# Values estimated by a neural network for materials that may not exist

ML-r²SCAN run on Al₂Co₃Ta₂ (R3̄m, no. 166) finished: cohesive energy (E_coh) = 5.65 eV atom⁻¹